Estimates for ideal, clean interfaces

| crystal | theory | remark | result |
|---|---|---|---|
| BaF2(111) (fluorite structure) covered by Y(0001) | surrogate r2SCAN+rVV10 | this method failed a lab check: a work of adhesion's change between two substrates | interfacial cleavage energy 0.9 J/m2 |
| rhombohedral NiS(02-21)/cubic CoGa(110) | surrogate r2SCAN+rVV10 | - | work of separation (WoS) 1.9 J/m2 |
| cubic YPt3(100)/cubic Li2Se(110) | surrogate r2SCAN+rVV10 | this method failed a lab check: work of separation | work of separation (WoS) 1.5 J/m2 |
| cubic TaIr3(111)/cubic Na2S(111) | surrogate r2SCAN+rVV10 | this method failed a lab check: work of separation | work of separation (WoS) 0.7 J/m2 |